{"formula": "NiZnGa", "sg": "P42/mmc", "xc": "ML-r²SCAN+rVV10", "shear modulus G [GPa]": 57}